Estimated by a model fitted to DFT

orthorhombic Sr2Sn(100) grown on rhombohedral KPrO2(10-14) / estimated r2SCAN+rVV10 / work per unit area to separate the interface into two free surfaces 0.51 J/m2
Pmc21 AlGaN2(100) [wurtzite (11-20)] on F-43m ScPdSb(110) / estimated r2SCAN+rVV10 / work per unit area to separate the interface into two free surfaces 1.78 J/m2
interface between V(110) and PtSi(210) (MnP type) / estimated r2SCAN+rVV10 (remark: this method has passed no lab check, and failed one on pairs that react) / reversible work per unit area to separate the interface into two free surfaces 3.86 J/m2
CsCl-type YbIn(110) grown on orthorhombic HfSi(110) / estimated r2SCAN+rVV10 / work per unit area to separate the interface into two free surfaces 2.1 J/m2
tetragonal W5Si3(100) grown on rhombohedral B(01-12) / estimated r2SCAN+rVV10 (remark: this method failed a lab check: work of separation) / work per unit area to separate the interface into two free surfaces 3.34 J/m2
tetragonal W2B(101) grown on orthorhombic PtGe2(101) / estimated r2SCAN+rVV10 / work per unit area to separate the interface into two free surfaces 3.45 J/m2
cubic V3Ge(110) grown on rock-salt KH(100) / estimated r2SCAN+rVV10 (remark: this method failed a lab check: work of separation) / work per unit area to separate the interface into two free surfaces 1.17 J/m2
half-Heusler LiZnP(110) grown on tetragonal Pb2ZrTiO6(110) [perovskite (100)] / estimated r2SCAN+rVV10 / work per unit area to separate the interface into two free surfaces 1.01 J/m2
Fm-3m TaN(100) on F-43m ThNiSn(100) / estimated r2SCAN+rVV10 (remark: this method failed a lab check: work of separation) / work per unit area to separate the interface into two free surfaces 1.74 J/m2
P-6m2 ZrTe(10-10) on P63/mmc PtSb(10-11) / estimated r2SCAN+rVV10 / work per unit area to separate the interface into two free surfaces 0.99 J/m2
hexagonal TaS2(0001) grown on rhombohedral Sb(0001) / estimated r2SCAN+rVV10 / work per unit area to separate the interface into two free surfaces 0.43 J/m2
tetragonal Pd4S(110) grown on cubic Ir(100) / estimated r2SCAN+rVV10 / work per unit area to separate the interface into two free surfaces 4.58 J/m2